Machine-learning estimates, not calculations

Within ML-estimated r2SCAN+rVV10, P63/mmc NiSb(0001) on R-3m Bi2Te3(0001) (remark: this method failed a lab check: work of separation) is found to have a work of separation per unit area of 1.4 J m-2.
Fm3̄m Au(100)/I4/mmm Y₂BiO₂(101) was studied in ML-estimated r2SCAN+rVV10, where its work of separation per unit area equals 1.36 J m-2.
P21/c MoO2(10-1) on P42/mnm ZnF2(110) was studied in ML-estimated r2SCAN+rVV10 (remark: this method failed a lab check: work of separation), where its work of separation per unit area equals 1.21 J m-2.
Pm-3m Cu3Au(111) on R-3m MgB9N(0001) was studied in ML-estimated r2SCAN+rVV10 (remark: this method failed a lab check: work of separation), where its work of separation per unit area equals 3.05 J m-2.
Within ML-estimated r2SCAN+rVV10, Im3̄m V(110)/Pm3̄n Mo₃Ge(100) is found to have a work of separation per unit area of 4.98 J m-2.
Within ML-estimated r2SCAN+rVV10, Fm3̄m ScB₁₂(110)/P2/c ScTaO₄(110) (remark: this method failed a lab check: work of separation) is found to have a work of separation per unit area of 2.03 J m-2.
Within ML-estimated r2SCAN+rVV10, P63/mmc BaNiO3(10-10) on F-43m SiC(110) is found to have a work of separation per unit area of 0.45 J m-2.
Within ML-estimated r2SCAN+rVV10, P63/mmc Hf(0001) on I4/mmm Sr4P2O(101) (remark: this method failed a lab check: work of separation) is found to have a work of separation per unit area of 1.58 J m-2.